Estimated by a model fitted to DFT

Ba(110)/TaN(110) (rock salt type) by ML-estimated r2SCAN+rVV10 (remark: this method has passed no lab check, and failed one on pairs that react) → work of separation 2.46 J/m²
MoC(101̄0) (P6̄m2)/Hf₂Te(001) (C2/m) stack by ML-estimated r2SCAN+rVV10 → work of separation 2.13 J/m²
MoSi₂(110) (I4/mmm)/CoPt(001) (P4/mmm) stack by ML-estimated r2SCAN+rVV10 → work of separation 4.39 J/m²
Pm-3m NdCd(110) on R-3m RbNdS2(10-14) by ML-estimated r2SCAN+rVV10 (remark: this method failed a lab check: work of separation) → work of separation 0.81 J/m²
Ta₄N₅(100) (I4/m)/FeSn(101̄0) (P6/mmm) stack by ML-estimated r2SCAN+rVV10 → work of separation 1.75 J/m²
Ag₂SiS₃(101̄) (P2₁/c)/Li₂O(111) (Fm3̄m) stack by ML-estimated r2SCAN+rVV10 → work of separation 0.33 J/m²
RbO(001) (Immm)/GeO₂(110) (P4₂/mnm) stack by ML-estimated r2SCAN+rVV10 → work of separation 0.56 J/m²
Fddd TiGe2(111) on Pnma Ca2SiO4(100) by ML-estimated r2SCAN+rVV10 (remark: this method failed a lab check: work of separation) → work of separation 0.63 J/m²
Ir₂P(110) (Fm3̄m)/SrAgP(101̄0) (P6₃/mmc) stack by ML-estimated r2SCAN+rVV10 (remark: this method failed a lab check: work of separation) → work of separation 1.77 J/m²
Co₂AlSi₂(0001) (P3̄m1)/Mg(0001) (P6₃/mmc) stack by ML-estimated r2SCAN+rVV10 → work of separation 2.01 J/m²
Ta₂AlC(0001) (P6₃/mmc)/InP(110) (F4̄3m) stack by ML-estimated r2SCAN+rVV10 (remark: this method failed a lab check: work of separation) → work of separation 3.01 J/m²
Be(0001) (P6₃/mmc)/PdGa(100) (P2₁3) stack by ML-estimated r2SCAN+rVV10 → work of separation 2.42 J/m²
NiS(101̄1) (R3m)/ZrH₂(112) (I4/mmm) stack by ML-estimated r2SCAN+rVV10 → work of separation 2.53 J/m²
RbSmO₂(0001) (R3̄m)/CsBr(110) (Pm3̄m) stack by ML-estimated r2SCAN+rVV10 → work of separation 0.2 J/m²
MgSe₂(100) (Pa3̄)/BPO₄(100) (I4̄) stack by ML-estimated r2SCAN+rVV10 → work of separation 0.37 J/m²
ZrIr₃(100) (Pm3̄m)/HoRh(111) (Pm3̄m) stack by ML-estimated r2SCAN+rVV10 → work of separation 4.43 J/m²